| Compound | Symmetry | System | Functional | Remark | Result |
|---|---|---|---|---|---|
| Cs2Al9Zn7P7O12 | Pmc21, #26 | temperature: 300 | ML-DFT-r2SCAN | - | mean lattice thermal conductivity with one isotope of each element at 300 K by the Boltzmann equation in r2SCAN 3.7 W/(m K) |
| GaAs0.0625Sb0.9375/In0.625Ga0.375P heterostructure, (001) orientation, at the in-plane lattice constant of GaAs | - | - | ML-HSE06 + SOC | this method failed a lab check | hole barrier from the first layer into the second 1.47 eV |
| (010) Li14Ta5VZn7Ga7 surface | Pm, #6 | - | ML-DFT-r2SCAN | - | surface energy 1.08 J/m² |
| Sr2(CN2)Cl2 | C2/m, #12 | - | ML-r2SCAN+rVV10 | - | hole mass 3.9 m_e |
| phosphorene monolayer on a Sc(0001) electrode | - | - | ML-r2SCAN+rVV10 | - | unrelaxed work of separation 4.81 J/m² |
| ZnNi3O4 | P-62c | - | ML-GW (G₀W₀@r2SCAN) | - | estimated band gap 2.26 eV |
| hafnium strontium antimonide (HfSrSb2) | P4/mmm, #123 | - | ML-DFT-HSE06 | - | estimated band gap 0.00 eV |
| LaBO3 | P21/m, #11 | F at the O position, Δμ at the growth limit of lowest defect ΔH_f | ML-r2SCAN with HSE06 band edges | further charges may be stable | formation energy with Fermi level in mid gap 0.39 eV |
| bismuth francium fluoride (Bi2FrF11) | Ibam, #72 | - | ML-r2SCAN+U | - | formation energy -2.13 eV per atom |
| Hf2ZrNi4Ge4 | Immm | (011) surface | an ML model of the study of adsorption in HSE06 (starting from r2SCAN+rVV10's structures) | - | adsorption energy of O by HSE06 -1.39 eV |
| AsSbSe2S | R3m, #160 | temperature: 300 K | ML-r2SCAN+rVV10 | - | isotopically pure lattice thermal conductivity 1.46 W/(m K) |
| ordered GeTe0.25Se0.75 | R3m, #160 | F at the Se position | ML-DFT-HSE06 | further charges may be stable | transition level above valence band (+1/0) 0.41 eV |